Machine-learning estimates, not calculations

PtTe(0001) (R-3m)/Ag(111) (Fm-3m) by ML-r2SCAN+rVV10 -> W_sep 1.16 J m⁻²
Co(0001)/In2O3(0001) (corundum structure) interface by ML-r2SCAN+rVV10 (remark: this method failed a lab check: a work of adhesion's change between two substrates) -> W_sep 1.34 J m⁻²
Fd-3m MgAl2O4(100) on Pa-3 PtP2(100) by ML-r2SCAN+rVV10 -> W_sep 1.45 J m⁻²
Fd-3m PrPt2(110) on P4mm PbTiO3(100) by ML-r2SCAN+rVV10 (remark: this method failed a lab check: work of separation) -> W_sep 2.01 J m⁻²
SnO(001) (P4/nmm)/SmSF(001) (P4/nmm) by ML-r2SCAN+rVV10 -> W_sep 0.61 J m⁻²
As(0001) (R-3m)/AlInN2(010) (Pmc2_1) [wurtzite (10-10)] by ML-r2SCAN+rVV10 (remark: this method failed a lab check: work of separation) -> W_sep 1.02 J m⁻²
CuSbS2(001) (Pnma)/PrOI(001) (P4/nmm) by ML-r2SCAN+rVV10 -> W_sep 0.22 J m⁻²
Ta2Si(211) (I4/mcm)/TaSi2(10-10) (P6_422) by ML-r2SCAN+rVV10 -> W_sep 3.96 J m⁻²